# Approximate values from a learned model for possibly hypothetical materials (not calculations)

Crystal & Symmetry & Functional & Elastic tensor component C$_{12}$ [GPa] \\
\hline
orthorhombic potassium tetrathioantimonate & - & ML-r2SCAN & 12 \\
monoclinic Ta$_{2}$Te$_{35}$Zr$_{16}$ & C2/m, no. 12 & ML-r2SCAN+rVV10 & 13 \\
hexagonal MgSn$_{3}$Zr$_{4}$ & P6$_{3}$/mmc, no. 194 & ML-r2SCAN & 75 \\
triclinic O$_{8}$PdSb$_{2}$Zn$_{2}$ & P$\bar{1}$, no. 2 & ML-r2SCAN+U & 93 \\
orthorhombic Mg$_{16}$S$_{23}$Se$_{2}$Te$_{2}$ & Pbam, no. 55 & ML-r2SCAN & 37 \\
monoclinic Ge$_{3}$La$_{2}$Pd$_{7}$ & P2/m, no. 10 & ML-r2SCAN & 98 \\
tetragonal C$_{18}$H$_{16}$BrS$_{8}$ & I$\bar{4}$, no. 82 & ML-r2SCAN+rVV10 & 11 \\
orthorhombic germanium monoselenide & Cmcm, no. 63 & ML-r2SCAN+rVV10 & 5 \\
tetragonal Hf$_{2}$Pd$_{3}$Ti & P4/mmm, no. 123 & ML-r2SCAN & 135 \\
tetragonal As$_{4}$BeMgSi$_{2}$ & I$\bar{4}$, no. 82 & ML-r2SCAN & 51 \\
orthorhombic ordered BaIn$_{0.5}$Al$_{0.5}$ & Imm2, no. 44 & ML-r2SCAN & 14 \\
Y2PdIr3Ga4 & P-4m2 & ML-r2SCAN & 124 \\